{"compound": "NaWO2(AsO4)", "space_group": "Pna21", "method": "ML-DFT (r2SCAN)", "static dielectric constant": 15.4}
{"compound": "AgScSnTe4", "space_group": "I-4, #82", "method": "ML-r²SCAN and r²SCAN+rVV10", "static dielectric constant": 12.2}
{"compound": "AgNdS2", "space_group": "R-3m", "method": "ML-DFT (r2SCAN)", "static dielectric constant": 17.0}
{"compound": "ZnCrSnF6", "space_group": "P-1, #2", "method": "ML-r²SCAN+U and HSE06", "static dielectric constant": 13.8}
{"compound": "FeZn3O4", "space_group": "Cm, #8", "method": "ML-r²SCANh", "static dielectric constant": 9.3}
{"compound": "GdO2", "space_group": "C2/m", "method": "ML-r²SCAN+U, with HSE06's ε∞", "static dielectric constant": 12.8}
{"compound": "Ba2CdUO6", "space_group": "Fm-3m", "method": "ML-hybrid DFT (HSE06)", "static dielectric constant": 20.1}
{"compound": "RbCeRuH6", "space_group": "F-43m, #216", "method": "ML-DFT (r2SCAN)", "static dielectric constant": 12.9}
{"compound": "InGeSe3", "space_group": "C2/m, #12", "method": "ML-r²SCAN and r²SCAN+rVV10", "static dielectric constant": 14.1}
{"compound": "Ag2Te2O7", "space_group": "P-1", "method": "ML-DFT (r2SCAN)", "static dielectric constant": 12.6}
{"compound": "Ag4B4ZnSe7", "space_group": "P2, #3", "method": "ML-hybrid DFT (HSE06)", "static dielectric constant": 9.9}
{"compound": "LiGa4O5(OH)3", "space_group": "Pm, #6", "method": "ML-DFT (r2SCAN)", "static dielectric constant": 11.4}
{"compound": "Rh2InSbO7", "space_group": "Imma, #74", "method": "ML-DFT (r2SCAN)", "static dielectric constant": 13.6}
{"compound": "monoclinic zirconium molybdate", "space_group": "C2/c, #15", "method": "ML-hybrid DFT (HSE06)", "static dielectric constant": 13.9}
{"compound": "MgZn24Cd7Te28S4", "space_group": "P1, #1", "method": "ML-r²SCAN and r²SCAN+rVV10", "static dielectric constant": 10.3}
{"compound": "Ba3CaCu2O6", "space_group": "Cm, #8", "method": "ML-r²SCAN and HSE06", "static dielectric constant": 14.4}